{"compound": "monoclinic LaAl8NiPd3(20-1) surface", "space_group": "C2", "method": "ML-DFT-r2SCAN", "surface energy [J m-2]": 1.5}
{"compound": "triclinic K3Zn8Ga4AgO16(02-1) surface", "space_group": "P1", "method": "ML-r2SCAN+rVV10", "surface energy [J m-2]": 1.1}
{"compound": "trigonal NaPt8(01-11) surface", "space_group": "P-3m1", "method": "ML-DFT-r2SCAN", "surface energy [J m-2]": 1.5}
{"compound": "orthorhombic GaAs(001) surface", "space_group": "Cmcm", "method": "ML-RPBE", "surface energy [J m-2]": 0.2}